{"formula": "FeNb3(PO4)6", "sg": "R3", "case": "oxygen self-interstitial, in the growth that favours it most", "xc": "ML-r2SCAN with HSE06 band edges", "remark": "further charges may be stable", "formation energy with Fermi level in mid gap [eV]": 2.61}
{"formula": "LiCuMg3S4", "sg": "R3m", "case": "aluminum substituting for magnesium, in the growth that favours it most", "xc": "ML-r2SCAN+rVV10 with HSE06 band edges", "remark": "further charges may be stable", "formation energy with Fermi level in mid gap [eV]": 0.76}